Estimates, from a fitted model

# ML-estimated thermal conductivity k [W/mK]
BeGeGa<sub>2</sub>Se<sub>6</sub> | 1.80
Be<sub>2</sub>YbSi<sub>2</sub> | 21.0
Mn11Cd6SiO28 | 3.11
NbCs<sub>2</sub>F<sub>7</sub> | 0.91
Na2MgH10Se2O13 | 1.35
Ag5As3Se7 | 0.303
Ca3As2 | 2.84
Bi2Te1.4S1.6 | 0.86
Al<sub>0.04</sub>Bi<sub>1.96</sub>O<sub>3</sub> | 1.10
LiY<sub>0.9</sub>Lu<sub>0.1</sub>F<sub>4</sub> | 4.90
Ag<sub>3</sub>Fe<sub>2</sub>Ga<sub>7</sub>Se<sub>8</sub>S<sub>6</sub> | 1.17
LiY<sub>0.31</sub>Lu<sub>0.69</sub>F<sub>4</sub> | 3.91
KSbO<sub>2</sub> | 2.01
ZnCaLi<sub>2</sub>BaSi<sub>2</sub> | 1.61
Ti<sub>0.96</sub>Zr<sub>0.04</sub>S<sub>2</sub> | 5.3
Cu<sub>0.45</sub>Ag<sub>0.495</sub>Rb<sub>0.005</sub>InTe<sub>2</sub> | 1.61
Sc<sub>4</sub>AsS<sub>3</sub> | 20.2
YbI2 | 0.99
Rb2Ga8Se13 | 0.97
Ca0.89Sr0.11F2 | 5.0
Ag<sub>8</sub>SiO<sub>6</sub> | 1.07
Zn0.29Mg0.71Se | 4.06
BaK<sub>2</sub>S<sub>2</sub> | 2.44
YPSe<sub>3</sub> | 1.90
SbSe | 1.03
neodymium pyrogermanate (Nd<sub>2</sub>Ge<sub>2</sub>O<sub>7</sub>) | 2.21
Na6Zn3B2Se7S2 | 0.95
MgBaSe<sub>2</sub> | 1.40
CoAgS2 | 3.50
CoGa<sub>1.98</sub>Cr<sub>0.02</sub>O<sub>4</sub> | 6.4
Bi<sub>2</sub>Li<sub>3</sub>I<sub>6</sub>F<sub>3</sub> | 0.50
NiSSc | 12.4